Wherever a method is named below, the value is a machine-learned estimate of what it would give, not a calculation or measurement. Some random noise has been added.

ML-estimated HSE06 puts the pair binding strength (energy by which the neutral pair lies below its separate neutral constituents) for the Ni_Ge substitutional defect and Pt on the Ge sublattice in adjacent positions in the SiGe, ordered as zinc blende (the real alloy is random) lattice at 0.3 eV.
Evaluating the pair binding energy (neutral charge states, negative if unbound) for Ta at an interstitial site in the first coordination shell of one B atom in place of a host Si atom in SiGe (F-43m) with ML-estimated HSE06 gives 1.59 eV.
Using ML-estimated HSE06, we find that the capture energy (drop in energy on adding one neutral interstitial to the neutral cluster) for Na at an interstitial site bound to the dopant-decorated vacancy NV in germanium is 2.46 eV.
Turning to the complex formed when an interstitial Na atom joins a single MgV defect in silicon, the ML-estimated HSE06 sequential binding energy (energy with which the preformed neutral cluster holds one further neutral interstitial) amounts to 1.8 eV.
The short answer is that the ML-estimated HSE06 total cluster binding energy for a vacant site bordered by two Sn and two Se in substitutional positions in silicon (remark: all defects neutral) is 6.95 eV.
ML-estimated HSE06 puts the neutral-pair binding energy (positive when the pair is more stable than its separate neutral parts) for substitutional Re on the Si site adjacent to Cr on the Ge sublattice in SiGe, ordered as zinc blende (the real alloy is random) at 1.88 eV.
For an extra H atom between lattice sites bound to a dopant-vacancy complex of composition Sb2V in germanium, the ML-estimated HSE06 capture energy (drop in energy on adding one neutral interstitial to the neutral cluster) is 2.5 eV.
According to ML-estimated HSE06, the pair binding energy for a complex of an extra Al atom between lattice sites and a single Pd interstitial at nearest-neighbour separation in Ge (remark: all defects neutral) equals 0.7 eV.
What does ML-estimated HSE06 give for the pairing energy (isolated neutral defects minus neutral pair, positive if bound) of the nearest-neighbour configuration of O at an interstitial site and a single Se atom replacing Ge in SiGe? 1.7 eV.
Applied to an interstitial Sc atom added to a single N4V defect in Si (Fd-3m) (remark: all defects neutral), ML-estimated HSE06 gives the incremental interstitial binding energy as about 1.62 eV.
We report the ML-estimated HSE06 total binding energy (fully separated minus clustered, neutral charge states throughout) for the vacancy-dopant cluster Sb4V in silicon as 6.3 eV.
